Estimates, from a fitted model

Columns: ML-estimated band gap [electron volts]; ML-estimated volume per atom [Å³ per atom]
K1.8Cs0.2ReH9 (P-62m): 5.55 12.61
Cd0.12Ca0.88O: 5.47 13.78
Ta2Co3O8: 2.84 11.05
KInO2: 3.81 14.34
HfGa4O7: 4.63 11.79
SrNa2SiSe4: 3.34 25.8
LiCu3VS3.2Se0.8: 1.68 19.29
Ga4Se12SiSr4: 2.72 26.6
Sm0.08Au0.92F3 (P6122): 2.59 15.29
Cu1.64Ni0.36O: 2.34 12.25
SrBaSO: 3.67 24.2
CsV2I3O13 (Ima2): 2.29 16.29
CrO: 2.14 10.27
Tm3Ge5N9O: 3.22 12.64
BiYO2(O2): 2.49 13.16
ZnSeO5: 4.20 13.25
Cs2I6Se0.05Te0.95 (Fm-3m): 1.47 44.3
Fe2GeS5 (Pbam): 0.89 19.22
SnTbAgS3: 1.64 22.5
Dy2Se2O7 (Fd-3m): 4.38 13.93
SnTe0.4288Se0.2412S0.3I0.03: 0.64 28.9
CuH6SeO7: 3.40 9.42
GdPrS3: 2.12 23.2
Zr0.25Ti0.75S3: 1.17 18.94
HgGa4As4S (R3m): 1.12 23.0
SrZnSiS4: 4.14 22.8
KBa2CoBS5: 2.02 24.5
EuGdAgS3: 1.96 23.0
Cs2VAg0.6Na0.4S4: 1.75 30.7
Cs2Mg3S4: 4.36 27.4
Bi2O0.6Se2.4: 0.44 25.5
Mn0.88Mg0.12TiO3: 2.38 10.97